{"compound": "AgCuZnSnTe4", "space_group": "No. 82", "system": "Fe_Sn", "method": "ML-r²SCAN+rVV10 with HSE06 band edges", "remark": "further charges may be stable", "transition level above valence band (+1/0) [eV]": 0.05}
{"compound": "calcium pyroantimonate", "space_group": "No. 74", "system": "Li_i", "method": "ML-DD-RSH-CAM", "remark": "further charges may be stable", "transition level above valence band (+1/0) [eV]": 5.43}
{"compound": "Ba2Mg2As2Se", "space_group": "No. 166", "system": "V_Se", "method": "ML-DD-RSH-CAM", "remark": "further charges may be stable", "transition level above valence band (+1/0) [eV]": 1.76}
{"compound": "silica", "space_group": "No. 14", "system": "F_O", "method": "ML-HSE06 hybrid DFT", "remark": "further charges may be stable", "transition level above valence band (+1/0) [eV]": 4.99}
{"compound": "In3Ti2S8", "space_group": "Imm2", "system": "Tc on Ti's site", "method": "ML-HSE06 hybrid DFT", "remark": "further charges may be stable", "transition level above valence band (+1/0) [eV]": 0.49}
{"compound": "Ag3BO3", "space_group": "R-3c", "system": "Tc on Ag's site", "method": "ML-HSE06 hybrid DFT", "remark": "further charges may be stable", "transition level above valence band (+1/0) [eV]": 1.72}
{"compound": "calcium magnesium oxide", "space_group": "No. 31", "system": "Mn_O", "method": "ML-r²SCAN with HSE06 band edges", "remark": "further charges may be stable", "transition level above valence band (+1/0) [eV]": 3.18}
{"compound": "GeO2", "space_group": "P42/mnm", "system": "C on O's site", "method": "ML-HSE06 hybrid DFT", "remark": "further charges may be stable", "transition level above valence band (+1/0) [eV]": 1.69}
{"compound": "Ba2MgNSb", "space_group": "No. 36", "system": "Zn_N", "method": "ML-HSE06 hybrid DFT", "remark": "further charges may be stable", "transition level above valence band (+1/0) [eV]": 0.84}
{"compound": "CsKRb3Zn2As3", "space_group": "No. 164", "system": "As_Zn", "method": "ML-DD-RSH-CAM", "remark": "further charges may be stable", "transition level above valence band (+1/0) [eV]": 0.93}
{"compound": "Ta4Be2InBO15", "space_group": "No. 136", "system": "Mo_Ta", "method": "ML-HSE06 hybrid DFT", "remark": "further charges may be stable", "transition level above valence band (+1/0) [eV]": 2.58}
{"compound": "strontium orthogermanate", "space_group": "No. 2", "system": "Er_Sr", "method": "ML-r²SCAN with HSE06 band edges", "remark": "further charges may be stable; 4f levels left out", "transition level above valence band (+1/0) [eV]": 4.73}
{"compound": "SrMg3TiN4", "space_group": "No. 88", "system": "F_Ti", "method": "ML-HSE06 hybrid DFT", "remark": "further charges may be stable", "transition level above valence band (+1/0) [eV]": 1.59}
{"compound": "Te2O3F2", "space_group": "P-1", "system": "S on F's site", "method": "ML-HSE06 hybrid DFT", "remark": "further charges may be stable", "transition level above valence band (+1/0) [eV]": 1.72}
{"compound": "columbite magnesium niobate", "system": "Pm_Mg", "method": "ML-HSE06 hybrid DFT", "remark": "further charges may be stable; 4f levels left out", "transition level above valence band (+1/0) [eV]": 4.38}
{"compound": "BiFe3(BS3)4", "space_group": "R32", "system": "Si on Fe's site", "method": "ML-DD-RSH-CAM", "remark": "further charges may be stable", "transition level above valence band (+1/0) [eV]": 1.53}
{"compound": "GdSc14TiO24", "space_group": "P1", "system": "interstitial O", "method": "ML-r²SCAN with HSE06 band edges", "remark": "further charges may be stable", "transition level above valence band (+1/0) [eV]": 0.41}
{"compound": "K5Pr4Si4O16F", "space_group": "No. 82", "system": "V_F", "method": "ML-DD-RSH-CAM", "remark": "further charges may be stable; 4f levels left out", "transition level above valence band (+1/0) [eV]": 6.08}
{"compound": "Zn2CdTe3", "space_group": "No. 9", "system": "Ni_Zn", "method": "ML-r²SCAN+rVV10 with HSE06 band edges", "remark": "further charges may be stable", "transition level above valence band (+1/0) [eV]": 0.01}
{"compound": "HgCd2O3", "space_group": "No. 166", "system": "F_O", "method": "ML-r²SCAN with HSE06 band edges", "remark": "further charges may be stable", "transition level above valence band (+1/0) [eV]": 1.30}
{"compound": "ZnP2", "space_group": "P43212", "system": "Sc on P's site", "method": "ML-r²SCAN with HSE06 band edges", "remark": "further charges may be stable", "transition level above valence band (+1/0) [eV]": 0.80}
{"compound": "Lu4B6O15", "space_group": "C222", "system": "B vacancy", "method": "ML-HSE06 hybrid DFT", "remark": "further charges may be stable", "transition level above valence band (+1/0) [eV]": 1.40}
{"compound": "BaMgS2", "space_group": "P21/c", "system": "Sb on S's site", "method": "ML-DD-RSH-CAM", "remark": "further charges may be stable", "transition level above valence band (+1/0) [eV]": 1.74}
{"compound": "protactinium pentoxide", "space_group": "No. 19", "system": "V_O", "method": "ML-r²SCAN with HSE06 band edges", "remark": "further charges may be stable", "transition level above valence band (+1/0) [eV]": 3.94}